Values estimated by a neural network for real and hypothetical materials (not first-principles results)

Q: What does ML-r²SCAN+rVV10 with HSE06 band edges give for Sn_In in GaIn7P8 (space group F-43m, no. 216) (remark: further charges may be stable)?
A: The (0/+1) level relative to the valence band maximum is 1.41 eV.

Q: What does ML-HSE06 give for La on Hg's site in HgRh2Se4 (space group Fd-3m) (remark: further charges may be stable)?
A: The (0/+1) level relative to the valence band maximum is 0.96 eV.

Task: estimate the ML-r²SCAN with HSE06 band edges result for H_O in PtZnBa3O6 (space group R-3c, no. 167) (remark: further charges may be stable).
Answer: (0/+1) level relative to the valence band maximum 2.02 eV

Task: estimate the ML-HSE06 result for vanadium replacing Ca in BiAgCa2S4 (space group Fmm2, no. 42) (remark: further charges may be stable).
Answer: (0/+1) level relative to the valence band maximum 0.42 eV

Q: What does ML-HSE06 give for In_Mg in Ga3Sc3Mg3S13 (space group Amm2, no. 38) (remark: further charges may be stable)?
A: The (0/+1) level relative to the valence band maximum is 1.97 eV.

Q: What does ML-r²SCAN with HSE06 band edges give for O_F in barium magnesium tetrafluoride (space group Cmc2_1, no. 36) (remark: further charges may be stable)?
A: The (0/+1) level relative to the valence band maximum is 1.90 eV.

Q: What does ML-r²SCAN with HSE06 band edges give for V_O in Hf2N2O (space group P-3m1, no. 164) (remark: further charges may be stable)?
A: The (0/+1) level relative to the valence band maximum is 1.99 eV.

Task: estimate the ML-r²SCAN with HSE06 band edges result for Br_Se in iron diselenide (space group Pnnm, no. 58) (remark: further charges may be stable).
Answer: (0/+1) level relative to the valence band maximum 0.83 eV

Task: estimate the ML-HSE06 result for O on N's site in BN (space group F-43m) (remark: further charges may be stable).
Answer: (0/+1) level relative to the valence band maximum 5.52 eV

Q: What does ML-HSE06 give for Al on Mg's site in Mg2SnGeAs4 (space group I-4) (remark: further charges may be stable)?
A: The (0/+1) level relative to the valence band maximum is 1.50 eV.

Task: estimate the ML-r²SCAN with HSE06 band edges result for S_P in SnCu4P10 (space group R3m, no. 160) (remark: further charges may be stable).
Answer: (0/+1) level relative to the valence band maximum 1.01 eV

Task: estimate the ML-DD-RSH-CAM result for Sb on Ga's site in Ga2SbAs (space group P-4m2) (remark: further charges may be stable).
Answer: (0/+1) level relative to the valence band maximum 0.63 eV